KNaHfSiO5 (space group P21) | ML-DD-RSH-CAM with spin-orbit coupling | predicted E_gap: 8.20 eV
Cl5Hg2Tl (space group P21/m, No. 11) | ML-G0W0 with spin-orbit coupling | predicted E_gap: 4.37 eV
As8Ca7P2Si3 (space group C2/c, No. 15) | ML-DFT-HSE06 | predicted E_gap: 1.38 eV
gadolinium orthoniobate (space group I41/amd, No. 141) | ML-DFT-HSE06 | predicted E_gap: 5.71 eV
Al7Ga4N11 (space group P21, No. 4) | ML-DFT-HSE06 | predicted E_gap: 4.69 eV
Ag2MgSe4Sn (space group Pc, No. 7) | ML-DD-RSH-CAM with spin-orbit coupling | predicted E_gap: 1.94 eV
NaAg15Ga16Te8Se24 (space group P1) | ML-HSEsol | predicted E_gap: 1.39 eV
As2Hg3S10Si (space group P41, No. 76) | ML-DFT-HSE06 | predicted E_gap: 2.62 eV
Cd3Cu8O15Zn4 (space group C2/m, No. 12) | ML-HSE06+D3 | predicted E_gap: 2.49 eV
Be3P2 (space group R3c) | ML-DFT-HSE06 | predicted E_gap: 1.18 eV
Ca2SrIn2O6 (space group I4/mmm) | ML-evGW0 | predicted E_gap: 3.23 eV
CaO5Te2 (space group P21/c, No. 14) | ML-DFT-HSE06 | predicted E_gap: 4.79 eV
Cl4PRb (space group C2/m, No. 12) | ML-DFT-HSE06 | predicted E_gap: 4.37 eV
As2BaMnO8 (space group C2/m, No. 12) | ML-DFT-HSE06 | predicted E_gap: 3.58 eV
Cd24O32VZn7 (space group Cm, No. 8) | ML-DFT-HSE06 | predicted E_gap: 0.04 eV
AgCl16Cs3Cu8FrRb3 (space group P-4, No. 81) | ML-DFT-HSE06 | predicted E_gap: 3.50 eV
AcAgBaS3 (space group Cmcm, No. 63) | ML-DFT-HSE06 | predicted E_gap: 2.86 eV
copper antimony ditelluride (space group P6/m, No. 175) | ML-DFT-HSE06 | predicted E_gap: 0.76 eV
PbRuF7 (space group P-1) | ML-DFT-HSE06 | predicted E_gap: 3.14 eV
BiInNaSb3 (space group Pnma, No. 62) | ML-DFT-HSE06 | predicted E_gap: 0.47 eV
Ge3SbTe5Tl (space group R3m, No. 160) | ML-DFT-HSE06 | predicted E_gap: 0.68 eV
N4WZn3 (space group P-43m, No. 215) | ML-DFT-HSE06 | predicted E_gap: 3.43 eV
ordered Mg0.8Zn0.2Te (space group R3m, No. 160) | ML-DD-r²SCANH with spin-orbit coupling | predicted E_gap: 3.02 eV
H20Hg26N2 (space group C2, No. 5) | ML-DFT-HSE06 | predicted E_gap: 0.00 eV